At the ML-r²SCAN+rVV10 level, a-P2O5-TiO2-Sc2O3-HfO2 (31.3 mol% P2O5, 8.2 mol% HfO2 and 4.8 mol% Sc2O3, balance TiO2) (remark: a learned potential made the glass) shows a formation energy of -2.95 eV/atom.
At the ML-r2SCAN level, amorphous SiO2/HfO2 with a mixed-oxide dipole layer (50% Mo, 50% Zr) (remark: a learned potential made the glass; this method failed a lab check; the HfO2 is largely crystalline) shows a threshold shift of -0.177 V.
According to ML-r2SCAN, Ga3Cd on amorphous ZrO2 (remark: a learned potential made the glass) has a unrelaxed work of separation of 0.69 J/m².
According to ML-r2SCAN, the (103) facet of tetragonal Mo3Se [P4/nmm] has a surface energy of 1.27 J/m².